Rough figures, taken from calculations and perturbed at random

{"formula": "zinc-blende SiGe", "case": "first-neighbour pair formed by the Sn-on-Ge substitution and one Sb atom in place of a host Si atom, an ordered alloy", "xc": "approximate HSE06", "remark": "Sn_Ge(0) can rearrange into a lower defect", "binding energy (positive if they attract) (between neutral defects) [eV]": 0.15}
{"formula": "ferroelectric orthorhombic HfO2", "case": "substitutional C on the O site in the first coordination shell of substitutional N on the O site", "xc": "approximate HSE06", "binding energy (attraction positive) for C_O(0) + N_O(-1) → C_O–N_O(-1) [eV]": 1.24}
{"formula": "α-Al2O3", "sg": "R-3c", "case": "N on O's site next to N on O's site", "xc": "approximate HSE06", "binding energy (attraction positive) for N_O(-1) + N_O(-1) → N_O–N_O(-2) [eV]": -0.69}
{"formula": "germanium", "case": "N on Ge's site next to interstitial H", "xc": "approximate HSE06", "remark": "N_Ge–H_i(-1) may not be converged", "binding energy of the complex formed via N_Ge(0) + H_i(-1) → N_Ge–H_i(-1) [eV]": 1.74}
{"formula": "4H-SiC", "case": "first-neighbour pair formed by a single Si vacancy and a vacancy left by a missing Si atom", "xc": "approximate HSE06", "remark": "v_Si–v_Si(0) can rearrange into a lower defect; v_Si can rearrange into a lower defect", "complex binding energy, v_Si(0) + v_Si(0) → v_Si–v_Si(0) [eV]": 0.38}
{"formula": "wurtzite ZnO", "case": "substitutional In on the Zn site paired with F occupying one O site at nearest-neighbour distance", "xc": "approximate HSE06", "binding energy (positive if they attract) (F_O(+1) + In_Zn(+1) → F_O–In_Zn(+2)) [eV]": -1.05}
{"formula": "beta-Si3N4", "case": "nearest-neighbor pair of Ti in place of one Si atom and C at a N site", "xc": "approximate HSE06", "stabilization energy of the pair in C_N(-1) + Ti_Si(-1) → C_N–Ti_Si(-2) [eV]": -1.01}
{"formula": "wurtzite GaN", "sg": "P63mc", "case": "P_N substitutional defect in the first coordination shell of Sn substituting for Ga", "xc": "approximate HSE06", "binding energy (positive if they attract) (P_N(0) + Sn_Ga(+1) → P_N–Sn_Ga(+1)) [eV]": -0.11}
{"formula": "β-Ga2O3", "case": "complex of the N_O substitutional defect and substitutional Be on the Ga site at nearest-neighbour separation", "xc": "approximate HSE06", "binding energy (positive if they attract) (Be_Ga(-1) + N_O(0) → Be_Ga–N_O(-1)) [eV]": -0.3}
{"formula": "monoclinic ZrO2", "case": "Cl atom occupying an O site next to Sc replacing a Zr atom", "xc": "approximate HSE06", "remark": "the host may rearrange around Cl_O–Sc_Zr(+4); the host may rearrange around Cl_O(+3); the host may rearrange around Sc_Zr(+1)", "defect-pair binding energy for Cl_O(+3) + Sc_Zr(+1) → Cl_O–Sc_Zr(+4) [eV]": 1.2}
{"formula": "diamond cubic Si", "sg": "Fd-3m", "case": "nearest-neighbour pair of the Pt-on-Si substitution and an interstitial O atom", "xc": "approximate HSE06", "binding energy evaluated at the conduction band's bottom [eV]": 0.92}
{"formula": "w-AlN", "case": "B_Al-V_N complex", "xc": "approximate HSE06", "remark": "B_Al–v_N can rearrange into a lower defect", "binding energy of the pair in charge state 0 [eV]": 1.09}
{"formula": "alpha-quartz SiO2", "case": "C on Si's site next to Zr on Si's site", "xc": "approximate HSE06", "remark": "C_Si–Zr_Si(-2) has rearranged away from the named sites; the host may rearrange around C_Si–Zr_Si(-2); some electrons of C_Si(-2) may be the host's own; the host may rearrange around C_Si(-2)", "binding energy (positive if they attract) (C_Si(-2) + Zr_Si(0) → C_Si–Zr_Si(-2)) [eV]": 2.44}
{"formula": "HfZrO4", "sg": "Pc", "case": "Y_Zr substitutional defect directly beside W on the Hf sublattice, an ordered alloy", "xc": "approximate HSE06", "remark": "some electrons of W_Hf–Y_Zr(-7) may be the host's own; W_Hf–Y_Zr(-7) may not be converged; some electrons of W_Hf(-6) may be the host's own; W_Hf(-6) may not be converged; the host may rearrange around W_Hf(-6)", "fixed-charge binding energy (q = -7) [eV]": -0.63}
{"formula": "rock-salt MgO", "case": "Al on the Mg sublattice and one Ga atom in place of a host Mg atom on neighbouring sites", "xc": "approximate HSE06", "binding energy (positive if they attract) (between neutral defects) [eV]": 1.59}